Im-3m Na(100) on Pm-3m RbCaF3(100); ML-r²SCAN+rVV10 with HSE06 band edges (remark: this method failed a lab check); n-type Schottky barrier: 1.14 eV
P-6m2 WN (10-12) on P21/m ZrSe3 (001); ML-r²SCAN+rVV10 with HSE06 band edges (remark: this method failed a lab check); n-type Schottky barrier: 0.05 eV
Fd-3m LiGa (111) on Pmn21 Te2SO7 (110); ML-r²SCAN+rVV10 with HSE06 band edges (remark: this method failed a lab check); n-type Schottky barrier: 1.84 eV
R-3m Bi(0001) on Fd-3m ZnLa2O4(100); ML-r²SCAN+rVV10 with HSE06 band edges (remark: this method failed a lab check); n-type Schottky barrier: 1.47 eV